compound; symmetry; theory; Young's modulus [GPa]
trigonal CaMg7Cd8S16; P3m1, No. 156; ML-DFT (r2SCAN); 48.9
tetragonal GeFeCrO4; P4122, No. 91; ML-r2SCAN+U; 201